ML-r2SCAN+rVV10 and r2SCAN predicts that PbC₁₀N₂H₈Cl₂ in C2/m, no. 12 has an electron Frohlich coupling of 6.1.
ML-r²SCAN gives Sr₂YAsO₆ in P1, no. 1 an electron Frohlich coupling of 2.28.